Estimated by a model fitted to DFT

Q: What does ML-HSE06 give for the Mn_i–In_Al pair in theta-Al2O3 (remark: shallow levels aren't counted)?
A: The (+/2+) CTL below the CBM is 3.82 eV.

Task: estimate the ML-estimated HSE06 result for the Ni_i–Mo_Hf pair in monoclinic HfO2 (space group P21/c) (remark: shallow levels aren't counted).
Answer: (0/+) CTL below the CBM 2.39 eV

Task: estimate the estimated HSE06 result for the S_O–Br_O pair in monoclinic Ga2O3 (remark: shallow levels aren't counted).
Answer: (3+/5+) CTL below the CBM 3.25 eV

Q: What does ML-estimated HSE06 give for Be on Si's site next to vanadium (V, which isn't a vacancy) on Si's site in 4H-SiC (space group P63mc) (remark: shallow levels aren't counted)?
A: The (2-/-) CTL below the CBM is 1.18 eV.